Estimates, from a fitted model

Columns: ML-estimated effective electron mass [free electron masses]; ML-estimated bulk modulus [GPa]
B17O15: 1.07 59
Ga6S: 0.149 57
Ag3BiS3 (space group R3m, No. 160): 0.419 33
Cd1.15Y0.34In1.36Sn0.15O4: 0.242 160
NaBiSBr2: 0.372 25
Zn1.75Ca2.25Se4: 0.293 50
Li2RuH6O6: 7.0 44
Ba3Br2O2: 0.59 40